Q: What does ML-r²SCAN give for RbH2TaO3Se (Cm)?
A: The ρ is 4.77 g/cm³.